{"compound": "LiNa2CoO2", "space_group": "No. 139", "method": "ML-r2SCAN shifted to the HSE06 gap", "index of refraction for c-polarized light (589 nm)": 2.01}
{"compound": "Cs2Ca2Br3Cl3O12", "space_group": "R3", "method": "ML-r2SCAN shifted to the HSE06 gap", "index of refraction for c-polarized light (589 nm)": 1.65}
{"compound": "GaSeF", "space_group": "Pnnm", "method": "ML-r2SCAN+rVV10 shifted to the HSE06 gap", "index of refraction for c-polarized light (589 nm)": 2.31}
{"compound": "MgCdPdO4", "space_group": "No. 74", "method": "ML-r2SCAN shifted to the HSE06 gap", "index of refraction for c-polarized light (589 nm)": 2.51}
{"compound": "CaPaO2N", "space_group": "No. 140", "method": "ML-r2SCAN shifted to the HSE06 gap", "index of refraction for c-polarized light (589 nm)": 2.37}
{"compound": "BiO(PO4)", "space_group": "P212121", "method": "ML-r2SCAN shifted to the HSE06 gap", "index of refraction for c-polarized light (589 nm)": 2.00}
{"compound": "Sr5Nb4O15", "space_group": "P21/c", "method": "ML-r2SCAN shifted to the HSE06 gap", "index of refraction for c-polarized light (589 nm)": 2.13}
{"compound": "Cu2CoAlSe4", "space_group": "No. 121", "method": "ML-r2SCAN shifted to the HSE06 gap", "index of refraction for c-polarized light (589 nm)": 3.07}
{"compound": "SrSb2O6", "space_group": "P-31m", "method": "ML-r2SCAN shifted to the HSE06 gap", "index of refraction for c-polarized light (589 nm)": 1.77}
{"compound": "Pu2Ti2Cd2Co2O15", "space_group": "No. 163", "method": "ML-r2SCAN+U shifted to the HSE06 gap", "index of refraction for c-polarized light (589 nm)": 2.49}
{"compound": "Mg6Mo2AsHO13", "space_group": "No. 58", "method": "ML-r2SCAN+U shifted to the HSE06 gap", "index of refraction for c-polarized light (589 nm)": 1.95}
{"compound": "Rb2Li5B7O14", "space_group": "No. 40", "method": "ML-r2SCAN shifted to the HSE06 gap", "index of refraction for c-polarized light (589 nm)": 1.56}
{"compound": "SrOsO2", "space_group": "No. 194", "method": "ML-r2SCAN shifted to the HSE06 gap+SOC", "index of refraction for c-polarized light (589 nm)": 2.61}
{"compound": "CaNiSnF6", "space_group": "P312", "method": "ML-r2SCAN shifted to the HSE06 gap", "index of refraction for c-polarized light (589 nm)": 1.63}
{"compound": "KScPo2", "space_group": "No. 140", "method": "ML-r2SCAN+rVV10 shifted to the HSE06 gap", "index of refraction for c-polarized light (589 nm)": 3.32}
{"compound": "Ca12H16N2O4S", "space_group": "No. 5", "method": "ML-r2SCAN+rVV10 shifted to the HSE06 gap", "index of refraction for c-polarized light (589 nm)": 1.90}